Calculated results with some random noise added

1. 4H-SiC [P63mc], B on C's site next to Be on Si's site: approximate HSE06 (remark: B_C–Be_Si(+3) can rearrange into a lower defect; B_C–Be_Si can rearrange into a lower defect) E_bind ((B_C–Be_Si)^3+ from B_C^1+ + Be_Si^0 + 2 h⁺, positive if bound) 3.43 eV
2. bixbyite yttria, (Zr_Y + Zr_Y) complex: approximate HSE06 E_bind (neutral pair from neutral constituents, positive if bound) 0.34 eV
3. HfZrO4 [Pc], La on Hf's site next to Sr on Hf's site, an ordered alloy: approximate HSE06 E_bind ((La_Hf–Sr_Hf)^0 from La_Hf^0 + Sr_Hf^0, positive if bound) 0.17 eV
4. 2H-MoS2 [P63/mmc], Cl on S's site next to N on S's site: approximate HSE06 E_bind ((Cl_S–N_S)^0 from Cl_S^1+ + N_S^1-, positive if bound) 0.63 eV
5. A-type lanthana, (Ge_La + O_i) complex: approximate HSE06 E_bind (neutral pair from neutral constituents, positive if bound) 2.05 eV
6. α-quartz SiO2 [P3221], C on O's site next to interstitial K: approximate HSE06 (remark: the host may rearrange around K_i(-1)) E_bind (EF at the CBM, positive if bound) 0.87 eV
7. zinc(II) oxide (ZnO), (In_Zn + N_O) complex: approximate HSE06 E_bind (neutral pair from neutral constituents, positive if bound) 1.68 eV
8. indium(III) phosphide (InP), (Se_P + H_i) complex: approximate HSE06 E_bind ((Se_P–H_i)^2+ from Se_P^1+ + H_i^1+, positive if bound) -0.44 eV
9. silicon (Si), (N_Si + V_Si) complex: approximate HSE06 E_bind ((N_Si–V_Si)^1- from N_Si^0 + V_Si^1-, positive if bound) 2.27 eV
10. m-hafnia, (S_O + W_Hf) complex: approximate HSE06 (remark: a level of S_O–W_Hf may be missing) E_bind ((S_O–W_Hf)^1- from S_O^0 + W_Hf^1-, positive if bound) 1.14 eV
11. gallium(III) arsenide (GaAs), (As_Ga + H_i) complex: approximate HSE06 E_bind ((As_Ga–H_i)^1+ from As_Ga^0 + H_i^1+, positive if bound) 1.53 eV
12. corundum (aluminum oxide), (C_O + Si_Al) complex: approximate HSE06 E_bind ((C_O–Si_Al)^3+ from C_O^2+ + Si_Al^1+, positive if bound) 0.02 eV
13. bixbyite indium(III) oxide [Ia-3, cubic], (N_O + Sn_In) complex: approximate HSE06 (remark: the host may rearrange around N_O–Sn_In(+3)) E_bind ((N_O–Sn_In)^3+ from N_O^2+ + Sn_In^1+, positive if bound) -0.75 eV
14. gallium(III) nitride (GaN), (C_Ga + S_N) complex: approximate HSE06 E_bind ((C_Ga–S_N)^1+ from C_Ga^1+ + S_N^1+ + e⁻, positive if bound) 0.73 eV
15. β-gallium(III) oxide, (F_O + Sn_Ga) complex: approximate HSE06 E_bind ((F_O–Sn_Ga)^0 from F_O^1+ + Sn_Ga^1+ + 2 e⁻, positive if bound) 0.39 eV
16. monoclinic IGZO (InGaZnO4) [P2/m, monoclinic], (Al_Ga + H_i) complex, ordered alloy phase: approximate HSE06 E_bind (EF at the CBM, positive if bound) -0.11 eV
17. tetragonal STO, (Al_Ti + Mg_Ti) complex: approximate HSE06 (remark: sensitive to the host's soft mode; the perfect host can distort, which the reference lacks; the host may rearrange around Al_Ti–Mg_Ti(0); the host may rearrange around Mg_Ti(0)) E_bind (Fermi level at the host's own trapped hole's level, positive if bound) -0.34 eV
18. aluminum nitride (AlN), (Ge_Al + V_Al) complex: approximate HSE06 (remark: v_Al can rearrange into a lower defect) E_bind ((Ge_Al–V_Al)^1+ from Ge_Al^1+ + V_Al^0, positive if bound) 0.02 eV
19. cubic boron nitride (BN) [F-43m, cubic], (O_N + V_N) complex: approximate HSE06 (remark: O_N–v_N can rearrange into a lower defect; v_N can rearrange into a lower defect) E_bind ((O_N–V_N)^2+ from O_N^1+ + V_N^1+, positive if bound) -0.45 eV
20. 2H-WSe2 [P63/mmc], vacancy of Se next to a vacancy of W: approximate HSE06 (remark: a lower state of v_Se–v_W(-1) may be missing) E_bind ((V_Se–V_W)^1- from V_Se^0 + V_W^1-, positive if bound) 2.72 eV
21. β-Si3N4 [P63/m], B on Si's site next to interstitial O: approximate HSE06 (remark: B_Si–O_i can rearrange into a lower defect) E_bind ((B_Si–O_i)^1- from B_Si^1- + O_i^0, positive if bound) 0.51 eV
22. alpha-stannous oxide, (Ga_Sn + Y_Sn) complex: approximate HSE06 E_bind ((Ga_Sn–Y_Sn)^2+ from Ga_Sn^1+ + Y_Sn^1+, positive if bound) 0.72 eV
23. gallium(III) phosphide (GaP), (Te_P + H_i) complex: approximate HSE06 E_bind (neutral pair from neutral constituents, positive if bound) 1.62 eV
24. tetragonal rutile stannic oxide, (Zn_Sn + Zn_Sn) complex: approximate HSE06 E_bind ((Zn_Sn–Zn_Sn)^3- from Zn_Sn^2- + Zn_Sn^1-, positive if bound) 0.3 eV
25. baddeleyite (zirconium dioxide), (V_O + H_i) complex: approximate HSE06 (remark: the atom fills the vacancy) E_bind (neutral pair from neutral constituents, positive if bound) 2.74 eV
26. magnesia (MgO), (Al_Mg + Ti_Mg) complex: approximate HSE06 E_bind ((Al_Mg–Ti_Mg)^1+ from Al_Mg^1+ + Ti_Mg^0, positive if bound) 0.16 eV
27. zircon-type hafnium orthosilicate, (Al_Si + P_Si) complex: approximate HSE06 E_bind ((Al_Si–P_Si)^1+ from Al_Si^0 + P_Si^1+, positive if bound) 0.16 eV
28. ZrSiO4 [I41/amd], P on Si's site next to a vacancy of O: approximate HSE06 E_bind (neutral pair from neutral constituents, positive if bound) 1.73 eV
29. C [Fd-3m], Al on C's site next to B on C's site: approximate HSE06 E_bind ((Al_C–B_C)^0 from Al_C^1+ + B_C^1-, positive if bound) 2.48 eV
30. zinc-blende SiGe [F-43m, cubic], (V_Ge + V_Si) complex, ordered alloy phase: approximate HSE06 (remark: v_Ge–v_Si can rearrange into a lower defect; v_Ge(-1) can rearrange into a lower defect) E_bind ((V_Ge–V_Si)^2- from V_Ge^1- + V_Si^1-, positive if bound) 1.94 eV